Cr<sub>4</sub>Sb<sub>3</sub>Mo<sub>12</sub>As<sub>9</sub>W<sub>4</sub> (space group R3m) / ML-r2SCAN / phonon-limited resistivity at 300 K: 81 μΩ cm
BaZnCo5Ge2 (space group P6/mmm) / ML-PBEsol + spin-orbit coupling / phonon-limited resistivity at 300 K: 39.8 μΩ cm
Ca5Y35Mg16Al24 (space group P-3m1) / ML-r2SCAN / phonon-limited resistivity at 300 K: 105 μΩ cm
SrMgCu<sub>3</sub> (space group I-4m2) / ML-r2SCAN / phonon-limited resistivity at 300 K: 10.3 μΩ cm